Surrogate-model predictions for materials that may not exist.

With ML-r2SCAN, we obtain for orthorhombic PtPdNiGe [Fmmm, #69] a bulk modulus B_0 of 203 GPa.
Calculations on tetragonal In2PtRhFe2Nb2 [P-4m2, #115] with ML-r2SCAN yield an E_f of -0.25 eV/atom.
Calculations on C15 ZrW2 (111)/cubic barium stannate (100), fit 3 with ML-r2SCAN+rVV10 (remark: this method failed a lab check) yield a work of separation of 4.23 J m-2.
Calculations on Ni3WO5 [Cm] with ML-r2SCAN+U yield an E_f of -1.41 eV/atom.
With ML-r2SCAN, we obtain for tetragonal Al9Pd2La [I4_1/amd, #141] a predicted E_gap of 0.00 eV.
With ML-r2SCAN, we obtain for the diruthenium phosphide/silicon (110) interface an interface energy of -0.07 J m-2.
Calculations on I4/mmm SnF4(001) on I4/mmm Ba4Sb2O(001), fit 2 with ML-r2SCAN+rVV10 with HSE06 band edges yield an E_v(SnF4) - E_v(Ba4Sb2O) of -5.61 eV.
With ML-r2SCAN+rVV10, we obtain for monoclinic TlLiS3 [Cm, #8] a bulk modulus B_0 of 26.8 GPa.
With ML-HSE06, we obtain for triclinic TaAl3O7(001) [P-1, #2] (from the bulk band edges) an ionization potential (IP) of 8.48 eV.
Calculations on substitutional Fe on the Zr site in triclinic ordered Hf0.25Zr0.75O2 [P1, #1] with ML-HSE06 (remark: further charges may be stable) yield an ε(0/-) − E_v of 0.80 eV.
Calculations on triclinic BiVRb5K6SbAs2 [P-1, #2] with ML-r2SCAN+rVV10 yield an effective mass of holes of 6.9 m₀.
Calculations on non-crystalline GeMgON (30.2 at.% Ge, 10.6 at.% Mg, 35.5 at.% O and 23.7 at.% N) with ML-r2SCAN with HSE06's shift (remark: a learned potential made the glass; this method failed a lab check) yield a predicted E_Tauc of 3.48 eV.
Calculations on triclinic NpNa2K2O4 [P-1, #2] with ML-r2SCAN yield a predicted E_gap of 0.98 eV.
Calculations on trigonal Ga12Au7Na2 [P-3, #147] with ML-r2SCAN yield a plasma energy of 4.76 eV.
Calculations on NiCuIn3 [P3m1] with ML-r2SCAN+rVV10 yield a predicted E_gap of 0.00 eV.
With ML-r2SCAN with HSE06's shift, we obtain for non-crystalline K–Sb–S (6 at.% K, 24 at.% Sb and 70 at.% S) (remark: a learned potential made the glass; this method failed a lab check) a predicted E_Tauc of 1.87 eV.
Calculations on non-crystalline HfZrSiON (16.6 at.% Hf, 14.7 at.% Zr, 6.4 at.% Si, 36.1 at.% O and 26.2 at.% N) with ML-r2SCAN (remark: a learned potential made the glass) yield a total dielectric constant (electronic + ionic) of 22.5.
With ML-r2SCAN, we obtain for hexagonal Mn3Mo4 [P6/mmm, #191] a plasma energy of 2.63 eV.
Calculations on orthorhombic Rh4La3CaO12 [Pmn2_1, #31] with ML-r2SCAN yield an E_f of -2.27 eV/atom.
With ML-r2SCAN, we obtain for tetragonal ordered Ba0.5Ca0.5Mg6Sn2As2 [I4/mmm, #139] (temperature: 300) an isotropic average of the lattice thermal conductivity tensor at 300 K without isotopic disorder (phonon Boltzmann equation, r2SCAN meta-GGA) of 1.92 W m⁻¹ K⁻¹.
Calculations on tetragonal Cu6CaGe2(104) [P4/mmm, #123] with ML-r2SCAN+rVV10 yield an E_vac − E_F of 4.28 eV.
With ML-r2SCAN+rVV10, we obtain for orthorhombic BiLa3Te2 [Immm, #71] a modulus of rigidity of 28.8 GPa.
Calculations on InSnBi [I4mm] with ML-r2SCAN+rVV10 yield an E_f of 0.13 eV/atom.
Calculations on hexagonal GaW2C [P6_3/mmc, #194] with ML-r2SCAN, quasi-harmonic to first order yield an α_V/3 at 300 K (r2SCAN) of 7.5 10⁻⁶/K.
Calculations on trigonal Y10Ge6C(10-11) [P-31m, #162] with ML-r2SCAN yield an E_vac − E_F of 3.04 eV.
Calculations on antisite Co on the Zn sublattice in tetragonal InZn2CoSe4 [I-42m, #121] with ML-DD-RSH-CAM (remark: further charges may be stable) yield an ε(+/0) − E_v of 0.41 eV.
With ML-r2SCAN, we obtain for amorphous La11Ge33Sb8Se48 (remark: a learned potential made the glass) a total dielectric constant (electronic + ionic) of 23.4.
With ML-r2SCAN+rVV10, we obtain for the VCl2 bilayer (remark: this method failed a lab check) a work of separation of 0.203 J m-2.
Calculations on the cubic yttrium dodecaboride (100)/cubic germanium telluride (111) interface with ML-r2SCAN+rVV10 with HSE06 band edges (remark: this method failed a lab check) yield an E_c − E_F at the interface of 0.33 eV.
With ML-r2SCAN+rVV10 with HSE06 band edges, we obtain for the cubic LuMg (100)/trigonal CuScS2 (11-20) interface (remark: this method failed a lab check) an E_c − E_F at the interface of 0.43 eV.
With ML-r2SCAN+U, we obtain for NiAsO4 [P21/c] an effective mass of holes of 4.4 m₀.
Calculations on orthorhombic InCoMn2 [Imm2, #44] with ML-r2SCAN yield a plasma energy of 2.23 eV.